Estimates, from a fitted model

# ML-estimated band gap [eV]; ML-estimated Debye temperature [K]
Rb1.6Cs0.4Se | 2.81 132
tetragonal HfAgP0.94As0.06O (No. 129) | 1.12 295
Sr8Fe10B12O41 | 2.36 454
Na2Te2O7 | 3.43 401
Li2FS3 | 2.70 336
hexagonal In0.92Li0.08S (No. 194) | 1.84 222
Zn0.84Hg0.16Te | 1.48 202
Ag0.99Na0.01Cr3O8 | 1.35 338
CoGeS3 | 1.73 276
CsKS (Pnma) | 3.32 165
CsBa3Cd3As3Cl4 | 1.67 204
Ag2CdSiS4 | 2.72 230
monoclinic Rb1.75Cs0.25Cr2O7 (No. 15) | 2.36 207
Hf0.94Zr0.06F4 | 8.68 388
Si0.6Ge0.4V4S8 | 0.46 392
Cl5H15N6Ru | 2.45 279
Na0.85Ag0.15PSe2 | 2.06 191
Sr2La0.02Er1.98Zn0.2S5.2 | 2.94 281
ClGe2Pr3S8 | 2.63 268
K7Ga3Se8 | 2.79 181
Gd4Sn3O12 | 4.94 455
DySI | 3.47 165
Pr2Be2SiO7 | 6.20 554
rhombohedral Sr2La3Sb3O14 (No. 166) | 4.26 433
CsCl0.95Br0.05 | 7.93 169
NaNb2BiTe10 | 0.37 160
Fe0.2Mn0.8Se | 2.23 203
CsPr2Na3Te5 | 1.72 161
ZnSe0.12S0.88 | 3.32 331
Li2Cu5Si4S14 | 2.24 320
Cd0.98Be0.02Te | 1.57 160
Ca6InB3S12 | 3.05 305